Surrogate-model predictions

{"compound": "TiRu (110)/BeO (11-20) stack", "method": "ML-estimated r2SCAN+rVV10", "remark": "this method failed a lab check: work of separation", "work of interfacial separation [J/m²]": 1.3}
{"compound": "TiAl (110)/SiTe2 (0001) stack", "method": "ML-estimated r2SCAN+rVV10", "work of interfacial separation [J/m²]": 2.03}
{"compound": "NbRu (101)/HfN (100) stack", "method": "ML-estimated r2SCAN+rVV10", "work of interfacial separation [J/m²]": 3.08}
{"compound": "Sb2Se3 (100)/AlInAs2 (100) [zincblende (110)] stack", "method": "ML-estimated r2SCAN+rVV10", "work of interfacial separation [J/m²]": 0.45}
{"compound": "LaMg2 (100)/Ru (10-10) stack", "method": "ML-estimated r2SCAN+rVV10", "work of interfacial separation [J/m²]": 3.54}
{"compound": "W(110) on Al-ended AlB2(0001) (aluminium diboride structure)", "method": "ML-estimated r2SCAN+rVV10", "remark": "this method has passed no lab check, and failed one on pairs that react", "work of separation (WoS) [J/m²]": 4.87}
{"compound": "V3B4 (001)/ZrAl3 (101) stack", "method": "ML-estimated r2SCAN+rVV10", "work of interfacial separation [J/m²]": 4.01}
{"compound": "NbAu2 (11-20)/tetragonal YSi2 (001) stack", "method": "ML-estimated r2SCAN+rVV10", "work of interfacial separation [J/m²]": 3.54}